{"compound": "KAgGe2Bi2O8", "space_group": "P-1, #2", "method": "ML-r²SCAN", "modulus of rigidity (G) [GPa]": 23.8}